Rough figures, taken from calculations and perturbed at random.

For reference, the approximate r2SCAN+rVV10 with HSE06 band edges n-type Schottky barrier height for cubic ThN(100) on top of monoclinic SrBi<sub>2</sub>O<sub>4</sub>(100) (remark: this method failed a lab check: a barrier's change between two metals on one substrate) is about -0.44 eV.
Method: approximate HSE06; property: ΔE (main interface site → interstitial site in Ge interior); structure: the Cu interstitial at the interface between Si<sub>0.5</sub>Ge<sub>0.5</sub> and the Ge(001) substrate (1.55×10¹⁴ atoms/cm²) (remark: another sort of site lies lower; the alloy is an ordered stand-in); value: about 0.30 eV.
Within the approximate r2SCAN+rVV10 with HSE06 band edges approximation, the n-type Schottky barrier height for ML arsenene on a Cu<sub>3</sub>Au(111) electrode (remark: this method failed a lab check: a barrier's change between two contacts, against spectra) takes the value 1.05 eV.
Q: What is the approximate HSE06 association energy (isolated defects minus complex) for neutral defects for an Al–Y defect pair (Al<sub>Hf</sub>–Y<sub>Zr</sub>) in monoclinic HZO (Pc, ordered alloy) (remark: the host may rearrange around Al_Hf–Y_Zr(0))? A: 0.93 eV.
Result for substitutional Al on Ge or Si sites at the Ge/Si<sub>0.25</sub>Ge<sub>0.75</sub>(001) interface (1.59×10¹⁴ atoms/cm²) (remark: the alloy is an ordered stand-in), approximate r²SCAN level, dopant energy at the interface relative to that in bulk Si<sub>0.25</sub>Ge<sub>0.75</sub>: -0.1 eV.
For a W–H defect pair (W<sub>In</sub>–H<sub>i</sub>) in monoclinic IGZO (P2/m, ordered alloy), we find the approximate PBE0 association energy (isolated defects minus complex) for W<sub>In</sub><sup>•</sup> + H<sub>i</sub><sup>•</sup> ⇌ (W<sub>In</sub>–H<sub>i</sub>)<sup>••</sup> to be about -0.38 eV.
If you need the ΔE<sub>c</sub> (second layer relative to the first layer) for the interface of GaSb<sub>0.9375</sub>P<sub>0.0625</sub> with AlSb<sub>0.875</sub>P<sub>0.125</sub>, coherently strained to (001)-oriented InP, approximate HSE06 + SOC gives about -0.2 eV.
With the approximate r²SCAN functional, the E(d = 3.85 Å) − E(nearest pair) for q = +1 (lowest found) for the N–vacancy pair (N<sub>Si</sub>–V<sub>Si</sub>) in silicon works out to 1.7 eV.
The approximate r²SCAN number for the segregation energy at the most favourable site of Zn-doped W at 750 K is -1.3 eV.
For reference, the approximate PBE0 association energy (isolated defects minus complex) for Hf<sub>Al</sub>′′ + Y<sub>Al</sub><sup>×</sup> ⇌ (Hf<sub>Al</sub>–Y<sub>Al</sub>)′′ for a Hf–Y defect pair (Hf<sub>Al</sub>–Y<sub>Al</sub>) in α-alumina (remark: some electrons of Hf_Al–Y_Al(-2) may be the host's own; some electrons of Hf_Al(-2) may be the host's own) is about 0.85 eV.
Note on Cu as an interstitial at the interface of GaAs on Ge(001) (0.78×10¹⁴ per cm²) (remark: another sort of site lies lower): dopant energy at the interface relative to that in bulk GaAs with approximate r²SCAN is about -0.32 eV.
With the approximate r²SCAN functional, the (2+/1+) double donor level above the valence band for a N–W defect pair (N<sub>O</sub>–W<sub>In</sub>) in monoclinic IGZO (P2/m, ordered alloy) works out to about 1.58 eV.
According to approximate HSE06, the metastable (2+/1+) double donor level above the valence band for an As–Zn defect pair (As<sub>N</sub>–Zn<sub>Ga</sub>) in gallium nitride (remark: As_N–Zn_Ga can rearrange into a lower defect) equals -0.02 eV.
